crystal, space group, theory, polaron binding energy E_pol (electron) [meV]
InAlTeO6, P-31c, ML-r2SCAN, 102